Neural-network predictions for known or invented materials (not calculations).

bilayer AgIO3; ML-r²SCAN+rVV10 (remark: this method failed a lab check); work of separation 0.739 J/m²
bilayer of Ta3PtSe8; ML-r²SCAN+rVV10 (remark: this method failed a lab check); work of separation 0.347 J/m²
bilayer of LaTe2S; ML-r²SCAN+rVV10 (remark: this method failed a lab check); work of separation 0.381 J/m²
bilayer TaS2Br2 (space group 12); ML-r²SCAN+rVV10 (remark: this method failed a lab check); work of separation 0.224 J/m²
bilayer of Na2Mn(OH)6; ML-r²SCAN+rVV10 (remark: this method failed a lab check); work of separation 0.573 J/m²
bilayer of Zr5Bi2Se4; ML-r²SCAN+rVV10 (remark: this method failed a lab check); work of separation 0.406 J/m²
bilayer of ZnTeO3(H2O); ML-r²SCAN+rVV10 (remark: this method failed a lab check); work of separation 0.382 J/m²
bilayer of Te2NiSe4; ML-r²SCAN+rVV10 (remark: this method failed a lab check); work of separation 0.383 J/m²
bilayer of HgBi2S4; ML-r²SCAN+rVV10 (remark: this method failed a lab check); work of separation 0.501 J/m²
bilayer of NbOSe2; ML-r²SCAN+rVV10 (remark: this method failed a lab check); work of separation 0.333 J/m²
bilayer CaHCl; ML-r²SCAN+rVV10 (remark: this method failed a lab check); work of separation 0.363 J/m²
bilayer Pb5S2I6; ML-r²SCAN+rVV10 (remark: this method failed a lab check); work of separation 0.220 J/m²
bilayer AsTeS4(SH); ML-r²SCAN+rVV10 (remark: this method failed a lab check); work of separation 0.268 J/m²
bilayer of Pb2Bi2S5; ML-r²SCAN+rVV10 (remark: this method failed a lab check); work of separation 0.286 J/m²
bilayer of HfTeS; ML-r²SCAN+rVV10 (remark: this method failed a lab check); work of separation 0.278 J/m²
bilayer WCu2Te4; ML-r²SCAN+rVV10 (remark: this method failed a lab check); work of separation 0.338 J/m²
bilayer of CsSr5Cl11; ML-r²SCAN+rVV10 (remark: this method failed a lab check); work of separation 0.267 J/m²
bilayer of MgVS4; ML-r²SCAN+rVV10 (remark: this method failed a lab check); work of separation 0.327 J/m²
bilayer of CuAlSn2Se6; ML-r²SCAN+rVV10 (remark: this method failed a lab check); work of separation 0.290 J/m²
bilayer CuCl(OH); ML-r²SCAN+rVV10 (remark: this method failed a lab check); work of separation 0.449 J/m²
bilayer of AsI3; ML-r²SCAN+rVV10 (remark: this method failed a lab check); work of separation 0.209 J/m²
bilayer of WS2; ML-r²SCAN+rVV10 (remark: this method failed a lab check); work of separation 0.344 J/m²
bilayer of TiCl2; ML-r²SCAN+rVV10 (remark: this method failed a lab check); work of separation 0.198 J/m²
bilayer GaGeTe3; ML-r²SCAN+rVV10 (remark: this method failed a lab check); work of separation 0.274 J/m²
bilayer of CuCN2H3; ML-r²SCAN+rVV10 (remark: this method failed a lab check); work of separation 0.352 J/m²
bilayer of MgCu3Br2(OH)6; ML-r²SCAN+rVV10 (remark: this method failed a lab check); work of separation 0.684 J/m²
bilayer TaSe4I; ML-r²SCAN+rVV10 (remark: this method failed a lab check); work of separation 0.271 J/m²
bilayer of YCl3; ML-r²SCAN+rVV10 (remark: this method failed a lab check); work of separation 0.149 J/m²
bilayer of GeS; ML-r²SCAN+rVV10 (remark: this method failed a lab check); work of separation 0.461 J/m²
bilayer of CoI2; ML-r²SCAN+rVV10 (remark: this method failed a lab check); work of separation 0.217 J/m²
bilayer of NaPu2O2Br6; ML-r²SCAN+rVV10 (remark: this method failed a lab check); work of separation 0.234 J/m²
bilayer of AgCN2Li3; ML-r²SCAN+rVV10 (remark: this method failed a lab check); work of separation 0.334 J/m²